Machine-learning estimates, not calculations

rutile (TiO2), single W atom replacing Ti and H at an interstitial site on neighbouring sites by surrogate HSE06 -> binding energy (Fermi level at mid-gap) 0.05 eV